Estimates, from a fitted model

Columns: ML-estimated atomic volume [Å³]; ML-estimated melting temperature [K]; ML-estimated Debye temperature [K]; ML-estimated enthalpy of formation [eV per atom]; ML-estimated rigidity [GPa]
LiYCl4O9, 15.3 520 258 -0.79 14
Pt₂InLi, 15.1 1600 250 -0.65 52
MgNbS2O9, 12.9 1000 426 -2.12 34
RuMn₂NaS₂O₁₀, 12.3 1100 404 -1.75 33
AlNi₂Zn₂YO₇, 10.9 1900 507 -2.36 69
Cu2Sb2I4O3, 25 760 163 -0.77 13
NiCa₂Cl₆, 24 1000 244 -2.13 12
H₄C₃N₇O, 9.8 390 302 0.11 7.0